Surrogate-model predictions

{"compound": "tetragonal BaSrTi2O6 (110) [perovskite (100)]/cubic LiCl (100) junction", "method": "estimated r2SCAN+rVV10", "W_sep [J m⁻²]": 0.5}